Formula  Method  Remark  Work of interfacial separation [J m-2]
NaAs2 (20-1) [C2/m] with a Li3Sb (111) [Fm-3m] overlayer  ML-r2SCAN+rVV10  this method failed a lab check  0.64
CaSc2O4 (100) [Pnma] with a NbPd3 (001) [I4/mmm] overlayer  ML-r2SCAN+rVV10  this method failed a lab check  1.55
P4/mmm NbRu(101) on F-43m InP(100)  ML-r2SCAN+rVV10  this method failed a lab check  3.03
P213 RhSi(110) on Fd-3m Ge(111)  ML-r2SCAN+rVV10  this method failed a lab check  2.11
MgO (100) [Fm-3m] with a CsF (100) [Fm-3m] overlayer  ML-r2SCAN+rVV10  this method failed a lab check  0.41
LaRh (010) [Cmcm] with a Si2CN4 (100) [Aea2] overlayer  ML-r2SCAN+rVV10  this method failed a lab check  1.81
Nb (110) [I4/mmm] with a Ca2V2O7 (001) [P-1] overlayer  ML-r2SCAN+rVV10  this method failed a lab check  2.46
RuAs2 (010) [Pnnm] with a ZnGa2O4 (100) [Fd-3m] overlayer  ML-r2SCAN+rVV10  this method failed a lab check  1.66
BeSe (110) [F-43m] with a Pt (111) [Fm-3m] overlayer  ML-r2SCAN+rVV10  this method failed a lab check  1.48
P-3m1 La2O3(0001) on Pm-3m LaMg(100)  ML-r2SCAN+rVV10  this method failed a lab check  1.22
InS (010) [Pnnm] with a NaCl (100) [Fm-3m] overlayer  ML-r2SCAN+rVV10  this method failed a lab check  0.25
ZrSi (010) [Cmcm] with a ZnIn2Se4 (100) [I-4] overlayer  ML-r2SCAN+rVV10  this method failed a lab check  1.15
Bi2Te3 (0001) [R-3m] with a MgCN2 (11-20) [R-3m] overlayer, lattice match 2  ML-r2SCAN+rVV10  this method failed a lab check  0.28
BN (0001) [P63/mmc] with a NaInSe2 (01-12) [R-3m] overlayer  ML-r2SCAN+rVV10  this method failed a lab check  0.21
LiNdS2 (10-14) [R-3m] with a TiN (100) [Fm-3m] overlayer  ML-r2SCAN+rVV10  this method failed a lab check  0.83
P63/mmc Re(0001) on Fm-3m MgSe(100), fit 2  ML-r2SCAN+rVV10  this method failed a lab check  1.35
NiAl (010) [Cmcm] with a Zr (0001) [P63/mmc] overlayer  ML-r2SCAN+rVV10  this method failed a lab check  3.79
Fm-3m Pt(110) on Pm-3m ScF3(110)  ML-r2SCAN+rVV10  this method failed a lab check  0.68
KO (111) [Cmce] with a ZrH2 (101) [I4/mmm] overlayer  ML-r2SCAN+rVV10  this method failed a lab check  0.32
GeTe (110) [Fm-3m] with a V5Si3 (100) [I4/mcm] overlayer, lattice match 2  ML-r2SCAN+rVV10  this method failed a lab check  2.85
Hf3Te2 (001) [I4/mmm] with a Re (10-10) [P63/mmc] overlayer  ML-r2SCAN+rVV10  this method failed a lab check  1.54
Se (10-10) [P3121] with a RbHgF3 (110) [Pm-3m] overlayer  ML-r2SCAN+rVV10  this method failed a lab check  0.34
P21/m ZrSe3(001) on P42/mnm RuIn3(101)  ML-r2SCAN+rVV10  this method failed a lab check  0.95
Ca3VN3 (010) [Cmcm] with a PdCoO2 (0001) [R-3m] overlayer, lattice match 2  ML-r2SCAN+rVV10  this method failed a lab check  2.62
CdS (10-10) [P63mc] with a MgCl2 (0001) [P-3m1] overlayer  ML-r2SCAN+rVV10  this method failed a lab check  0.19
CoSi2 (110) [Fm-3m] with a LiF (100) [Fm-3m] overlayer, lattice match 2  ML-r2SCAN+rVV10  this method failed a lab check  0.35
Xe (111) [Fm-3m] with a HfO2 (010) [Pbca] overlayer  ML-r2SCAN+rVV10  this method failed a lab check  0.17
MoS2 (0001) [R3m] with a MnIr (112) [P4/mmm] overlayer  ML-r2SCAN+rVV10  this method failed a lab check  1.48
NdHg (111) [Pm-3m] with a Nb (110) [Im-3m] overlayer  ML-r2SCAN+rVV10  this method failed a lab check  2.61
BaTiO3 (110) [P4mm] with a CuScO2 (11-20) [P63/mmc] overlayer  ML-r2SCAN+rVV10  this method failed a lab check  1.40
InGaSb2 (100) [P-4m2] [zincblende (110)] with a Zr3GeO8 (001) [I-42m] overlayer  ML-r2SCAN+rVV10  this method failed a lab check  0.55
AlF3 (01-12) [R-3c] with a MgB2 (10-11) [P6/mmm] overlayer, lattice match 2  ML-r2SCAN+rVV10  this method failed a lab check  0.77